Surrogate-model predictions

Calculations on Pd on interstitial sites in the 0 charge state in BAs (space group F-43m) (zinc-blende) with ML-predicted r2SCAN yield a kinetic barrier to long-range diffusion of 1.11 eV. With estimated HSE06, we obtain for K_Al–V_Al pair with charge -5 in Al2O3 (θ-phase) an activation energy for migration of 2.84 eV. Calculations on Mn_i with charge 0 in rhombohedral YOF with surrogate r2SCAN yield a migration enthalpy of 1.85 eV. With ML-HSE06, we obtain for a nearest-neighbor pair of Ca in place of one Si atom and a B_Si substitution in α-quartz SiO2 (remark: shallow levels aren't counted) a ε(-2/-3) − E_V of 5.01 eV. Calculations on one Ni atom in place of a host Al atom adjacent to Ga on the Al sublattice in wurtzite AlN with ML-HSE06 (remark: shallow levels aren't counted) yield a +1/0 level below the conduction band minimum of 5.23 eV. Calculations on Zn on the Ge site next to an O atom at an interstitial site in diamond-cubic Ge (space group Fd-3m) with surrogate HSE06 yield a binding energy for all-neutral constituents of 0.21 eV. With ML-estimated HSE06, we obtain for Cl at an interstitial site in the first coordination shell of a single W atom replacing Ge in quartz-type GeO2 a binding energy (positive if they attract) (between neutral defects) of 1.51 eV. Calculations on the first-neighbour pair formed by a single K atom replacing Sn and Be substituting for Sn in tetragonal SnO with ML-predicted HSE06 yield a binding energy (positive if they attract) (Be_Sn(0) + K_Sn(-1) → Be_Sn–K_Sn(-1)) of 0.65 eV. With ML-estimated HSE06, we obtain for the Cl_O-Ti_Zn pair in wurtzite ZnO a binding energy (positive if they attract) (between neutral defects) of -0.77 eV. Calculations on one F atom in an interstitial position next to C at a site normally held by Hf in polar orthorhombic HfO2 with ML-HSE06 yield a complex binding energy for total charge -1 of 1.08 eV. Calculations on the C_Ga-Y_Ga complex in hexagonal GaN with ML-HSE06 (remark: shallow levels aren't counted) yield a +2/+1 level, VBM-referenced of 0.35 eV. With surrogate HSE06, we obtain for Au on the Si sublattice directly beside one Al atom in place of a host C atom in 4H-SiC a binding energy for all-neutral constituents of 2.41 eV.